Surrogate-model predictions

| crystal | functional | remark | work per unit area to separate the interface into two free surfaces [J/m^2] |
|---|---|---|---|
| zircon-type NbBO<sub>4</sub>(110) covered by orthorhombic BaPd(010) | ML-estimated r2SCAN+rVV10 | this method failed a lab check: work of separation | 1.1 |
| Pm-3m SmRh(110) on P63mc CdSe(11-20) | ML-estimated r2SCAN+rVV10 | this method failed a lab check: work of separation | 1.5 |
| P21/m ZrSe3(001) on Fd-3m Si(100) | ML-estimated r2SCAN+rVV10 | - | 0.9 |
| P-3m1 Co2AlSi2(11-20) on I4/mmm TiAl3(101) | ML-estimated r2SCAN+rVV10 | - | 3.2 |
| B2 NdZn(110) covered by face-centered cubic Au(100) | ML-estimated r2SCAN+rVV10 | - | 2.9 |
| simple cubic Po(100) covered by tetragonal Nb<sub>3</sub>Si(100) | ML-estimated r2SCAN+rVV10 | - | 2.1 |
| FeSi-type PdGa(110) covered by orthorhombic ScSi(010) | ML-estimated r2SCAN+rVV10 | - | 2.8 |
| Pnma Ni2Ge(001) on P63/mmc Na3Sb(0001) | ML-estimated r2SCAN+rVV10 | this method failed a lab check: work of separation | 1.3 |
| face-centered cubic Ac(111) covered by cubic NbO(100) | ML-estimated r2SCAN+rVV10 | - | 1.9 |
| P63mc CdSe(10-10) on P63/mmc MnTe(0001) | ML-estimated r2SCAN+rVV10 | - | 0.7 |
| tetragonal Hf<sub>3</sub>Te<sub>2</sub>(001) covered by tetragonal Mo<sub>2</sub>N(001) | ML-estimated r2SCAN+rVV10 | - | 0.9 |
| Fm-3m Pt(111) on P6/mmm CoSn(20-21) | ML-estimated r2SCAN+rVV10 | - | 3.7 |
| tetragonal Hf<sub>3</sub>Si<sub>2</sub>(100) covered by δ-TaNi<sub>3</sub>(001) | ML-estimated r2SCAN+rVV10 | - | 4.1 |
| trigonal Sb<sub>2</sub>Te(0001) covered by hexagonal NiSb(10-11) | ML-estimated r2SCAN+rVV10 | - | 1.3 |
| cubic Ge(100) covered by hexagonal ScB<sub>2</sub>(0001) | ML-estimated r2SCAN+rVV10 | this method failed a lab check: work of separation | 2.9 |
| tetragonal ZnP<sub>2</sub>(001) covered by tetragonal SrHCl(001) | ML-estimated r2SCAN+rVV10 | - | 0.2 |
| P63/mmc Ho(10-11) on P6/mmm LaZn5(10-10) | ML-estimated r2SCAN+rVV10 | - | 2.8 |
| B2 NdHg(110) covered by cubic LuMg(110) | ML-estimated r2SCAN+rVV10 | - | 2.2 |
| F-43m AlSb(100) on P42/mnm MgF2(100) | ML-estimated r2SCAN+rVV10 | - | 0.4 |
| rhombohedral RbHoSe<sub>2</sub>(0001) covered by cubic CdS(111)A | ML-estimated r2SCAN+rVV10 | - | 0.3 |
| rhombohedral ZnSnO<sub>3</sub>(11-20) covered by tetragonal Ta<sub>3</sub>B<sub>2</sub>(110) | ML-estimated r2SCAN+rVV10 | this method failed a lab check: work of separation | 4.2 |
| cubic PbTe(110) covered by WC-type ZrTe(11-20) | ML-estimated r2SCAN+rVV10 | this method failed a lab check: work of separation | 1.1 |
| Pa-3 CuS2(110) on Fm-3m Li2Se(110) | ML-estimated r2SCAN+rVV10 | this method failed a lab check: work of separation | 1 |
| orthorhombic perovskite SrNbO<sub>3</sub>(100) covered by cubic AuZn(100) | ML-estimated r2SCAN+rVV10 | - | 1.9 |
| Pm-3m ThTe(110) on P-3m1 Ho2O2Se(01-11) | ML-estimated r2SCAN+rVV10 | this method failed a lab check: work of separation | 1.5 |
| cubic SrTe(100) covered by cubic CsBr(110) | ML-estimated r2SCAN+rVV10 | - | 0.3 |
| Fm-3m ScS(100) on P-4m2 AlInAs2(100) [zincblende (110)] | ML-estimated r2SCAN+rVV10 | this method failed a lab check: work of separation | 0.7 |
| orthorhombic CaB<sub>2</sub>O<sub>4</sub>(001) covered by face-centered cubic Au(100) | ML-estimated r2SCAN+rVV10 | this method failed a lab check: work of separation | 0.5 |
| Fd-3m TiW(100) [bcc (100)] on P-3m1 Ni2In3(0001) | ML-estimated r2SCAN+rVV10 | - | 3 |
| trigonal Pr<sub>2</sub>O<sub>2</sub>S(0001) covered by tetragonal TiAl(110) | ML-estimated r2SCAN+rVV10 | this method failed a lab check: work of separation | 1.3 |
| orthorhombic LiB<sub>3</sub>O<sub>5</sub>(100) covered by tetragonal Nb<sub>5</sub>Se<sub>4</sub>(110) | ML-estimated r2SCAN+rVV10 | this method failed a lab check: work of separation | 0.8 |
| orthorhombic BaAu<sub>2</sub>P<sub>4</sub>(111) covered by trigonal Sb<sub>2</sub>Te(0001) | ML-estimated r2SCAN+rVV10 | this method failed a lab check: work of separation | 0.7 |